Neural-network predictions (not simulated directly)

We ran ML-r2SCAN+rVV10 on Cmcm ScSi(001) on Fm-3m Rb2PtCl6(111) (remark: this method failed a lab check) and found that its work of separation is 1.0 J/m².
We ran ML-r2SCAN+rVV10 on α-Pt2Si (112) on α-BiTaO4 (010) (remark: this method failed a lab check) and found that its work of separation is 0.6 J/m².
We ran ML-r2SCAN+rVV10 on CsCl-type ThTe (110) on hexagonal WS2 (0001) (remark: this method failed a lab check) and found that its work of separation is 0.8 J/m².
When bcc Na (110) on rhombohedral LaCuO3 (11-20) is calculated with ML-r2SCAN+rVV10 (remark: this method failed a lab check), the work of separation is 2.9 J/m².
When hexagonal GaN (11-20) on orthorhombic Cs2S3 (010), fit 2 is calculated with ML-r2SCAN+rVV10 (remark: this method failed a lab check), the work of separation is 0.6 J/m².
We ran ML-r2SCAN+rVV10 on cubic GaSb (100) on monoclinic Bi2In4S9 (001), fit 2 (remark: this method failed a lab check) and found that its work of separation is 0.8 J/m².
We ran ML-r2SCAN+rVV10 on InSe (0001) (P63/mmc) on tetragonal ZnGa2Te4 (100) (remark: this method failed a lab check) and found that its work of separation is 0.1 J/m².
We ran ML-r2SCAN+rVV10 on Fm-3m SrS(100) on I4/mmm SnF4(001) (remark: this method failed a lab check) and found that its work of separation is 0.5 J/m².
We ran ML-r2SCAN+rVV10 on MAX-phase Ti2AlN (0001) on rhombohedral Ca2PI (0001), fit 2 (remark: this method failed a lab check) and found that its work of separation is 0.9 J/m².
We ran ML-r2SCAN+rVV10 on hexagonal PrBr3 (10-10) on cubic Cs2PtCl6 (111) (remark: this method failed a lab check) and found that its work of separation is 0.2 J/m².
When rock-salt ThSe (100) on hexagonal BN (0001) is calculated with ML-r2SCAN+rVV10 (remark: this method failed a lab check), the work of separation is 0.4 J/m².
When hexagonal AlN (0001)A on PuBr3-type DyCl3 (010) is calculated with ML-r2SCAN+rVV10 (remark: this method failed a lab check), the work of separation is 0.8 J/m².
When SnSe (010) (Cmcm) on anti-Ruddlesden-Popper Ca4P2O (110) is calculated with ML-r2SCAN+rVV10 (remark: this method failed a lab check), the work of separation is 0.8 J/m².
We ran ML-r2SCAN+rVV10 on trigonal CaMg2Sb2 (0001) on mullite-type Bi2Al4O9 (100), fit 2 (remark: this method failed a lab check) and found that its work of separation is 1.0 J/m².
We ran ML-r2SCAN+rVV10 on Fm-3m AgBr(111) on Fm-3m YH2(111) (remark: this method failed a lab check) and found that its work of separation is 1.6 J/m².
When orthorhombic Sb2Se3 (100) on orthorhombic InI (010) is calculated with ML-r2SCAN+rVV10 (remark: this method failed a lab check), the work of separation is 0.3 J/m².
When Fm-3m PtSn2(111) on R-3m B(10-11) is calculated with ML-r2SCAN+rVV10 (remark: this method failed a lab check), the work of separation is 2.2 J/m².
When Fm-3m Rb2S(110) on Pnma LaYO3(001) is calculated with ML-r2SCAN+rVV10 (remark: this method failed a lab check), the work of separation is 0.8 J/m².
We ran ML-r2SCAN+rVV10 on CrB-type NiB (010) on hexagonal YGa2 (10-11) (remark: this method failed a lab check) and found that its work of separation is 2.4 J/m².
We ran ML-r2SCAN+rVV10 on cubic Xe (100) on hexagonal Mg (10-10) (remark: this method failed a lab check) and found that its work of separation is 0.2 J/m².
We ran ML-r2SCAN+rVV10 on Im-3m Ta(110) on Fm-3m PbS(111) (remark: this method failed a lab check) and found that its work of separation is 2.5 J/m².
We ran ML-r2SCAN+rVV10 on Fm-3m Cu(110) on Pm-3n Nb3Te(110), fit 2 (remark: this method failed a lab check) and found that its work of separation is 4.2 J/m².
We ran ML-r2SCAN+rVV10 on hexagonal Zr (10-11) on cubic LaH2 (111) (remark: this method failed a lab check) and found that its work of separation is 2.0 J/m².
When C2/c Ta2O5(100) on 4H SiC(11-20) is calculated with ML-r2SCAN+rVV10 (remark: this method failed a lab check), the work of separation is 3.0 J/m².
We ran ML-r2SCAN+rVV10 on Pa-3 PdAs2(100) on R-3m RbLuO2(0001) (remark: this method failed a lab check) and found that its work of separation is 0.5 J/m².
When hexagonal Nb3Te4 (11-20) on orthorhombic CrB (010) is calculated with ML-r2SCAN+rVV10 (remark: this method failed a lab check), the work of separation is 2.2 J/m².
When monoclinic TaSb2 (20-1) on Chevrel-phase Mo3Te4 (10-11), fit 2 is calculated with ML-r2SCAN+rVV10 (remark: this method failed a lab check), the work of separation is 0.7 J/m².
When tetragonal FeF2 (001) on trigonal La2O2Se (01-11) is calculated with ML-r2SCAN+rVV10 (remark: this method failed a lab check), the work of separation is 1.1 J/m².
When cubic AlP (110) on cubic CdTe (111)B, fit 2 is calculated with ML-r2SCAN+rVV10 (remark: this method failed a lab check), the work of separation is 0.6 J/m².
We ran ML-r2SCAN+rVV10 on I4/mmm La2O2Te(103) on P41212 MgAs4(100) (remark: this method failed a lab check) and found that its work of separation is 0.7 J/m².
We ran ML-r2SCAN+rVV10 on Pm-3m ScAl3(100) on Fm-3m Rh(100) (remark: this method failed a lab check) and found that its work of separation is 5.5 J/m².
We ran ML-r2SCAN+rVV10 on B2 TbMg (110) on tetragonal Ba4Sb2O (001) (remark: this method failed a lab check) and found that its work of separation is 0.8 J/m².